Values estimated by a neural network for known or invented materials (not simulated directly)

Crystal, Symmetry, Case, Functional, Remark, Result
Bi2WO6, C2/m, (20-1) surface, ML-DFT (r2SCAN), -, ionisation energy 6.84 eV
"non-crystalline Sn–Ga–Te–O (15.7 at.% Sn, 9.8 at.% Ga, 9.4 at.% Te and 65 at.% O)", -, -, ML-r2SCAN+rVV10, a learned potential made the glass, per-atom formation energy -1.68 eV atom⁻¹